# Predictions of a model fitted to DFT (not simulated directly)

Crystal  Symmetry  Case  Functional  Remark  Result
Na6SeS5  P321  (30-34) surface plane  ML-r²SCAN+rVV10  -  surface energy per unit area 0.5 J m-2
a-Si0.55Al0.45O1.62N0.1  -  -  ML-r²SCAN+rVV10  a learned potential made the glass  formation energy per atom (E_form) -2.9 eV atom⁻¹